formula & method & remark & result \\
\hline
two-layer RhSe & ML-r2SCAN+rVV10 & this method failed a lab check & interlayer separation energy 0.541 J m⁻² \\
interface between MgEr and GaN (000-1) & ML-DFT-r2SCAN & - & interfacial energy σ -1.38 J m⁻² \\